ML estimates for known or invented materials:

Within ML-r2SCAN with HSE06 band edges, a zirconium-for-yttrium substitution in yttrium niobate (YNbO4) (space group C2/c, No. 15) (under the most favorable growth conditions for the defect) (remark: further charges may be stable) is found to have a formation energy with Fermi level in mid gap of -1.03 eV.
the Ti2AlN(0001)/CoSi2(110) interface was studied in ML-r2SCAN+rVV10 (remark: this method failed a lab check), where its work of separation equals 4.95 J/m².
Within ML-HSE06 with spin–orbit coupling, ZnTe/CdS0.125Se0.875 on InP(001) (remark: this method failed a lab check) is found to have a hole barrier from the first layer into the second of 0.94 eV.
amorphous GeAsS (atomic ratio Ge:As:S = 33:25:42) was studied in ML-r2SCAN+D3 (remark: a learned potential made the glass), where its formation energy equals -0.11 eV/atom.
CuZn(110) bonded to YTaO4(010) was studied in ML-r2SCAN+rVV10 (remark: this method failed a lab check), where its work of separation equals 0.53 J/m².
amorphous Ta–O–N (32 at.% Ta, 44.2 at.% O and 23.8 at.% N) was studied in ML-r2SCAN+rVV10 (remark: a learned potential made the glass), where its density equals 8.63 g/cm³.
Within ML-hybrid DFT (HSE06), ordered Sr2.4Ca1.6Sb2O (space group I4/mmm, No. 139) is found to have an estimated band gap of 1.19 eV.
Within ML-DFT (r2SCAN), Pr2Fe2Si5Pt6Rh (space group Cmmm, No. 65) is found to have a plasma frequency of 2.44 eV.
Within ML-r2SCAN+rVV10, RaGaAlSe4 (space group P4/nbm) (at 300 K) is found to have an isotopically pure lattice thermal conductivity of 2.69 W/(m K).
Within ML-r2SCAN+rVV10, CuPd5Se8 (copper palladium selenide) (space group F-43m, No. 216) is found to have a formation energy of -0.30 eV per atom.
Within ML-DFT (r2SCAN), Ca2Al4GaGe2 (calcium aluminum gallium germanide) (space group P-3m1, No. 164) is found to have a shear modulus of 36.0 GPa.
The (10-11) facet of NiCd2F6 (nickel cadmium fluoride) (space group P-31m, No. 162) was studied in ML-DFT (r2SCAN), where its surface energy equals 0.58 J/m².
amorphous Al34W32Hf31Sn3 oxide was studied in ML-r2SCAN with HSE06's shift (remark: a learned potential made the glass; this method failed a lab check), where its estimated Tauc gap equals 4.24 eV.
CsNaNpTe3 (cesium sodium neptunium telluride) (space group C2/c, No. 15) was studied in ML-r2SCAN+rVV10, where its estimated band gap equals 0.74 eV.
Within ML-hybrid DFT (HSE06), CuMnCl4 (copper manganese chloride) (space group P2/m, No. 10) is found to have an estimated band gap of 1.28 eV.
Within ML-r2SCAN+rVV10, LiHf2ScPoS8 (space group P2/c, No. 13) (temp. 300 K) is found to have an isotopically pure lattice thermal conductivity of 2.47 W/(m K).